Surrogate-model predictions for possibly hypothetical materials

ML-r²SCAN+rVV10 with HSE06 band edges run on ordered Cd0.8Zn0.2Te [R3m], antisite zinc on the cadmium sublattice (Zn_Cd), at the allowed chemical potentials that minimize its formation energy (remark: further charges may be stable) finished: formation energy ΔEf with the Fermi level at the center of the bandgap = -0.01 eV
ML-r²SCAN+rVV10 with HSE06 band edges run on copper vanadium telluride [P-43m], hafnium substitutional on vanadium (Hf_V), at the allowed chemical potentials that minimize its formation energy (remark: further charges may be stable) finished: formation energy ΔEf with the Fermi level at the center of the bandgap = 0.41 eV